Estimates, from a fitted model

For each compound: ML-estimated bandgap [eV]; ML-estimated heat conductivity [W/(m K)]; ML-estimated atomic volume [Å³]
Fe(BrO3)3 | 2.47, 2.47, 14.8
NaZn0.61Sn1.39O4 | 3.50, 4.59, 12.1
MgTlInSe3 | 1.96, 0.67, 28
TbZrS4 | 1.66, 1.38, 21
K2In8Cu2O15 | 2.23, 3.47, 13.2
YVS2O8 | 2.78, 2.49, 12.5
BaCu2SiS4 (Pmn21) | 3.13, 0.88, 21
Co2CS4 | 1.70, 2.84, 16.4